Values estimated by a neural network for known or invented materials (not calculations).

Calculations on V3Y (Cmcm) with ML-r2SCAN yield an imaginary dielectric function ε_2 (interband only) at 5 eV of 7.23.

Calculations on AuPd3Zn2Ti12 (C2/m) with ML-r2SCAN yield an imaginary dielectric function ε_2 (interband only) at 5 eV of 7.93.